Estimates, from a fitted model

Columns: ML-estimated phonon thermal conductivity [W/(m K)]; ML-estimated atomic volume [Å³]
barium gadolinium nickel antimonide (BaGdNi$_{2}$Sb$_{2}$), 2.35 24.0
europium aluminum silver phosphide (EuAlAgP$_{2}$), 2.14 21.1
lead gallium telluride (PbGa$_{4}$Te$_{7}$), 0.93 31.7
InGeAl3, 3.64 20.1
yttrium telluride (Y$_{2}$Te$_{3}$), 1.80 33.5
Sc$_{6}$Te$_{5}$As, 4.96 24.2
europium chromium iron antimonide (Eu$_{0.912}$Cr$_{0.048}$Fe$_{4}$Sb$_{11.94}$), 1.59 22.5
titanium hafnium nitride (Ti$_{0.5}$Hf$_{0.5}$N$_{1.33}$), 6.0 10.47
Ag2HgGeTe4, 0.400 30.8
calcium yttrium nitride (Ca$_{3}$YN$_{3}$), 5.01 17.35
Sn$_{0.08}$Te$_{0.07}$Pb$_{0.92}$Se$_{0.93}$, 1.13 29.0
K2SnAs2O0.6S5.4 [P-3], 1.07 25.3
tantalum mercury selenide (Ta$_{2}$HgSe$_{5}$) [Cmcm], 1.18 23.4
niobium vanadium cobalt antimonide (Nb$_{0.799}$V$_{0.051}$CoSb), 3.79 17.59
As$_{2}$Sr$_{2}$Zn, 1.62 27.1
potassium barium bismuth sulfide (KBa$_{3}$BiS$_{5}$), 0.87 29.9